Predictions of a model fitted to DFT for materials that may not exist (not first-principles results).

At the ML-DFT (r2SCAN) level, orthorhombic HfTi₂NiCu₂Al₃ in No. 38 shows an energy of formation of -0.5 eV/atom.
At the ML-DFT (r2SCAN) level, orthorhombic Sr₇Hg₃N₂ (strontium mercury nitride) in No. 65 shows an energy of formation of -0.6 eV/atom.
According to ML-DFT (r2SCAN), orthorhombic Be₃Pb₂Se₃O₁₆ in No. 63 has an energy of formation of -1.3 eV/atom.
At the ML-DFT (r2SCAN) level, Ca2F4ZnSn3 in P-4m2 shows an energy of formation of -2.2 eV/atom.